Q: What does ML-HSE06+SOC give for CdS0.75Te0.25/AlP0.25Sb0.75 on InP0.8125Sb0.1875(001) (remark: this method failed a lab check)?
A: The electron barrier from CdS0.75Te0.25 into AlP0.25Sb0.75 is 0.89 eV.

Task: estimate the ML-HSE06+SOC result for the interface of In0.5625Al0.0625Ga0.375As with InxAl1−xAs (x = 0.5625), strained to InAs (001) (remark: this method failed a lab check).
Answer: electron barrier from In0.5625Al0.0625Ga0.375As into In0.5625Al0.4375As 0.43 eV

Task: estimate the ML-HSE06+SOC result for Si0.375Ge0.625/Zn0.375Mg0.625S on GaAs(001) (remark: this method failed a lab check).
Answer: electron barrier from Si0.375Ge0.625 into Zn0.375Mg0.625S 0.31 eV

Q: What does ML-HSE06+SOC give for In0.5Al0.125Ga0.375As/In0.25Al0.5Ga0.25As0.875P0.125 on In0.375Al0.625As(001) (remark: this method failed a lab check)?
A: The electron barrier from In0.5Al0.125Ga0.375As into In0.25Al0.5Ga0.25As0.875P0.125 is 0.53 eV.

Q: What does ML-HSE06+SOC give for the interface of AlAs1−xPx (x = 0.6875) with AlxGa1−xAs (x = 0.75), strained to Ge (110) (remark: this method failed a lab check)?
A: The electron barrier from AlAs0.3125P0.6875 into Al0.75Ga0.25As is 0.33 eV.

Q: What does ML-HSE06+SOC give for the interface of In0.375Ga0.625As0.9375Sb0.0625 with GaAs1−xPx (x = 0.375), strained to AlP (001) (remark: this method failed a lab check)?
A: The electron barrier from In0.375Ga0.625As0.9375Sb0.0625 into GaAs0.625P0.375 is 0.55 eV.

Q: What does ML-HSE06+SOC give for In0.4375Al0.5Ga0.0625P/Ge0.9375Sn0.0625 on Ge(110) (remark: this method failed a lab check)?
A: The electron barrier from In0.4375Al0.5Ga0.0625P into Ge0.9375Sn0.0625 is -0.22 eV.

Task: estimate the ML-HSE06+SOC result for the interface of InxGa1−xAs (x = 0.25) with InxAl1−xAs (x = 0.125), strained to In0.375Ga0.625As (001) (remark: this method failed a lab check).
Answer: electron barrier from In0.25Ga0.75As into In0.125Al0.875As 0.60 eV

Q: What does ML-HSE06+SOC give for the interface of InxGa1−xAs (x = 0.625) with In0.25Al0.75As0.8125Sb0.1875, strained to AlAs0.6875Sb0.3125 (110) (remark: this method failed a lab check)?
A: The electron barrier from In0.625Ga0.375As into In0.25Al0.75As0.8125Sb0.1875 is 0.85 eV.

Task: estimate the ML-HSE06+SOC result for the interface of ZnxMg1−xS (x = 0.25) with ZnS1−xSex (x = 0.375), strained to ZnSe0.8125Te0.1875 (001) (remark: this method failed a lab check).
Answer: electron barrier from Zn0.25Mg0.75S into ZnS0.625Se0.375 -0.38 eV

Task: estimate the ML-HSE06+SOC result for the interface of ZnxCd1−xSe (x = 0.5) with In0.5Al0.5As0.0625Sb0.9375, strained to GaSb (001) (remark: this method failed a lab check).
Answer: electron barrier from Zn0.5Cd0.5Se into In0.5Al0.5As0.0625Sb0.9375 0.82 eV

Task: estimate the ML-HSE06+SOC result for In0.75Ga0.25As/In0.5Al0.1875Ga0.3125As on GaSb(001) (remark: this method failed a lab check).
Answer: electron barrier from In0.75Ga0.25As into In0.5Al0.1875Ga0.3125As 0.27 eV

Q: What does ML-HSE06+SOC give for the interface of In0.0625Ga0.9375As0.6875Sb0.3125 with Al0.5Ga0.5As0.375Sb0.625, strained to GaAs (001) (remark: this method failed a lab check)?
A: The electron barrier from In0.0625Ga0.9375As0.6875Sb0.3125 into Al0.5Ga0.5As0.375Sb0.625 is 0.19 eV.

Task: estimate the ML-HSE06+SOC result for Si0.625Ge0.375/Si0.9375Ge0.0625 on Si0.5Ge0.5(001) (remark: this method failed a lab check).
Answer: electron barrier from Si0.625Ge0.375 into Si0.9375Ge0.0625 -0.28 eV

Q: What does ML-HSE06+SOC give for the interface of ZnSe with Hg0.3125Mg0.6875Se0.25Te0.75, strained to MgSe0.1875Te0.8125 (110) (remark: this method failed a lab check)?
A: The electron barrier from ZnSe into Hg0.3125Mg0.6875Se0.25Te0.75 is 0.63 eV.

Task: estimate the ML-HSE06+SOC result for Cd0.4375Mg0.5625S/Al0.625Ga0.375As0.625Sb0.375 on InP(001) (remark: this method failed a lab check).
Answer: electron barrier from Cd0.4375Mg0.5625S into Al0.625Ga0.375As0.625Sb0.375 0.52 eV

Task: estimate the ML-HSE06+SOC result for the interface of InxAl1−xN (x = 0.1875) with AlxGa1−xN (x = 0.1875), strained to GaN (0001) (remark: this method failed a lab check).
Answer: electron barrier from In0.1875Al0.8125N into Al0.1875Ga0.8125N -0.11 eV

Task: estimate the ML-HSE06+SOC result for InAs0.375P0.625/In0.5625Al0.4375As0.5P0.5 on InP(001) (remark: this method failed a lab check).
Answer: electron barrier from InAs0.375P0.625 into In0.5625Al0.4375As0.5P0.5 0.54 eV

Task: estimate the ML-HSE06+SOC result for In0.1875Ga0.8125N/Al0.25Ga0.75N on AlN(0001) (remark: this method failed a lab check).
Answer: electron barrier from In0.1875Ga0.8125N into Al0.25Ga0.75N 0.89 eV

Task: estimate the ML-HSE06+SOC result for the interface of AlxGa1−xN (x = 0.375) with InxGa1−xN (x = 0.25), strained to Al0.6875Ga0.3125N (10−10) (remark: this method failed a lab check).
Answer: electron barrier from Al0.375Ga0.625N into In0.25Ga0.75N -1.06 eV

Q: What does ML-HSE06+SOC give for In0.0625Al0.3125Ga0.625Sb/In0.875Al0.125As0.875Sb0.125 on GaSb(001) (remark: this method failed a lab check)?
A: The electron barrier from In0.0625Al0.3125Ga0.625Sb into In0.875Al0.125As0.875Sb0.125 is -1.01 eV.

Q: What does ML-HSE06+SOC give for the interface of Hg0.5Cd0.3125Mg0.1875Se with HgxZn1−xTe (x = 0.0625), strained to InP (110) (remark: this method failed a lab check)?
A: The electron barrier from Hg0.5Cd0.3125Mg0.1875Se into Hg0.0625Zn0.9375Te is 1.58 eV.

Q: What does ML-HSE06+SOC give for the interface of ZnxCd1−xS (x = 0.5625) with ZnSe, strained to GaAs (110) (remark: this method failed a lab check)?
A: The electron barrier from Zn0.5625Cd0.4375S into ZnSe is 0.35 eV.

Task: estimate the ML-HSE06+SOC result for In0.5625Al0.1875Ga0.25As0.5P0.5/InAs0.625P0.375 on InAs(001) (remark: this method failed a lab check).
Answer: electron barrier from In0.5625Al0.1875Ga0.25As0.5P0.5 into InAs0.625P0.375 -0.30 eV

Task: estimate the ML-HSE06+SOC result for In0.75Ga0.25As/InP on AlP0.125Sb0.875(001) (remark: this method failed a lab check).
Answer: electron barrier from In0.75Ga0.25As into InP 0.46 eV

Task: estimate the ML-HSE06+SOC result for the interface of Si0.65625Ge0.21875Sn0.125 with Si1−xGex (x = 0.03125), strained to Si0.34375Ge0.65625 (001) (remark: this method failed a lab check).
Answer: electron barrier from Si0.65625Ge0.21875Sn0.125 into Si0.96875Ge0.03125 -0.41 eV

Q: What does ML-HSE06+SOC give for the interface of Hg0.6875Zn0.1875Mg0.125S0.0625Te0.9375 with Hg0.125Zn0.375Cd0.5Te, strained to CdTe (001) (remark: this method failed a lab check)?
A: The electron barrier from Hg0.6875Zn0.1875Mg0.125S0.0625Te0.9375 into Hg0.125Zn0.375Cd0.5Te is 0.66 eV.

Task: estimate the ML-HSE06+SOC result for the interface of ZnxCd1−xSe (x = 0.5625) with InxAl1−xAs (x = 0.25), strained to InP (001) (remark: this method failed a lab check).
Answer: electron barrier from Zn0.5625Cd0.4375Se into In0.25Al0.75As 0.62 eV

Task: estimate the ML-HSE06+SOC result for the interface of AlxGa1−xAs (x = 0.0625) with Si1−xGex (x = 0.875), strained to Si0.75Ge0.25 (001) (remark: this method failed a lab check).
Answer: electron barrier from Al0.0625Ga0.9375As into Si0.125Ge0.875 -0.02 eV

Q: What does ML-HSE06+SOC give for Zn0.6875Mg0.3125S0.125Se0.875/ZnSe on ZnSe(110) (remark: this method failed a lab check)?
A: The electron barrier from Zn0.6875Mg0.3125S0.125Se0.875 into ZnSe is -0.10 eV.

Q: What does ML-HSE06+SOC give for the interface of Ge1−xSnx (x = 0.0625) with InxAl1−xAs (x = 0.125), strained to GaAs (001) (remark: this method failed a lab check)?
A: The electron barrier from Ge0.9375Sn0.0625 into In0.125Al0.875As is 0.12 eV.

Task: estimate the ML-HSE06+SOC result for the interface of In0.4375Ga0.5625As0.9375Sb0.0625 with Al0.3125Ga0.6875As0.75Sb0.25, strained to InP (001) (remark: this method failed a lab check).
Answer: electron barrier from In0.4375Ga0.5625As0.9375Sb0.0625 into Al0.3125Ga0.6875As0.75Sb0.25 0.56 eV